hexagonal Pr4NO3Cl3 in P6_3mc, No. 186 / ML-r2SCAN / V/N 20.0 A^3/atom
amorphous indium-bismuth-selenium (23 at.% In, 20 at.% Bi and 57 at.% Se) / ML-r2SCAN+rVV10 (remark: a learned potential made the glass) / bond length (mean) 2.698 Å